Estimated by a model fitted to DFT

We ran ML-r²SCAN+rVV10 on a film of Pt(001) on ilmenite-structured ZnTiO₃(0001) (remark: this method failed a lab check: a work of adhesion's change between two substrates) and found that its separation work is 1.2 J m-2.
We ran ML-r²SCAN+rVV10 on a film of Na(110) on rutile-structured IrO₂(101) (remark: this method has passed no lab check, and failed one on pairs that react) and found that its separation work is 2.2 J m-2.
When a SrSn(111)/Pt₂B(0001) stack is calculated with ML-r²SCAN+rVV10, the ideal work of separation (W_sep) is 2.5 J m-2.
We ran ML-r²SCAN+rVV10 on a Hf₅Al₃N(0001)/TaSi₂(0001) stack and found that its ideal work of separation (W_sep) is 3.9 J m-2.